None of the values below was calculated or measured; each is a machine-learned estimate of what the named method would yield. Some random noise has been added.

Within the estimated r2SCAN approximation, the segregation energy per dopant atom for one Ni atom in an interstitial position at the buried interface of amorphous Hf0.6Mg0.4O1.6-covered Si(001) (remark: an idealized interface; a learned potential made the glass) takes the value -0.1 eV.
Estimated r2SCAN predicts the segregation energy for one Ga atom in place of a host Si atom in the interfacial region of TaB2/Si(110) (remark: an idealized interface) to be -0.9 eV.
Result for the amorphous Y2O3/Si(001) interface with C on a host lattice site (remark: an idealized interface; a learned potential made the glass), estimated r2SCAN level, bulk-to-interface transfer energy (dopant energy at the best interface site minus that in the semiconductor): about -0.9 eV.
Within the estimated r2SCAN approximation, the segregation energy (negative when the best interface site is more stable than a site inside the semiconductor) for Sb substituting for Si in the interfacial region of Ni2Ga3/Si(001) (remark: an idealized interface) takes the value -0.6 eV.
In estimated r2SCAN, the interfacial segregation energy associated with In on a host lattice site at the interface between AuAl2 and Si(001) (remark: an idealized interface) is -1.5 eV.
For Sn on a host lattice site at the SiGe(110) face beneath a layer of Al (fcc) (remark: an idealized interface), estimated r2SCAN gives the segregation energy (dopant energy at the best interface site minus that inside the semiconductor) as -0.33 eV.
For the segregation energy (best interface site versus semiconductor bulk, negative values favour pile-up) for Si on a host lattice site at the interface that Ge(111) forms with Ca5Si3 (relaxed from COD 1525743) (remark: an idealized interface), the estimated r2SCAN value is about -0.2 eV.
Using estimated r2SCAN, we find that the segregation energy per dopant atom for Mg on the Si sublattice located at the Si(111)/PdH (relaxed from COD 1539199) boundary (remark: an idealized interface) is -3.4 eV.
What does estimated r2SCAN give for the interface segregation energy of an interface between ZrGe2 and Ge(001) containing an extra H atom between lattice sites (remark: an idealized interface)? -1.14 eV.
For an interface between LaZn4 and Si(001) containing one Be atom in place of a host Si atom (remark: an idealized interface), the dopant segregation energy (best interface site relative to the semiconductor interior, negative if the interface is preferred) at the estimated r2SCAN level of theory is -1.37 eV.
In the case of the B-on-Si substitution at the plane of contact between ScGe and Si(001) (remark: an idealized interface), the interface segregation energy from estimated r2SCAN is about -1.1 eV.
Estimated interfacial segregation energy (energy at the preferred interface site, taking the semiconductor interior as zero) for the Ga-on-Si substitution at the Si(001) face beneath a layer of YRh2 (relaxed from COD 1537870) (remark: an idealized interface) (estimated r2SCAN): about -1.28 eV.
What does estimated r2SCAN give for the best-site segregation energy (interface minus semiconductor interior) of substitutional N on the Si site placed at the Ir-on-Si(111) interface (remark: an idealized interface)? -2.22 eV.
The estimated r2SCAN number for the interfacial dopant segregation energy of a single Ni interstitial at the PtGe/Si(111) interface (remark: an idealized interface) is -1.16 eV.
The value we adopt for the estimated r2SCAN bulk-to-interface transfer energy (dopant energy at the best interface site minus that in the semiconductor) of substitutional As at the plane of contact between Yb3Ge5 (AlB2 type with ordered vacancies) and Ge(111) (remark: an idealized interface) is -0.9 eV.
As for Sn on the Si sublattice at the plane of contact between In (body-centred tetragonal) and Si(110) (remark: an idealized interface), the segregation energy (final minus initial energy as the dopant leaves the semiconductor interior for the best interface site) with estimated r2SCAN comes out at about -0.7 eV.
Result for the IrO2/Si(111) heterointerface hosting substitutional As on the Si site (remark: an idealized interface), estimated r2SCAN level, segregation energy (negative when the best interface site is more stable than a site inside the semiconductor): about -1.1 eV.
For a system consisting of an interface between Al and Ge(001) containing one C atom in place of a host Ge atom (remark: an idealized interface), the estimated r2SCAN dopant segregation energy is -1.56 eV.
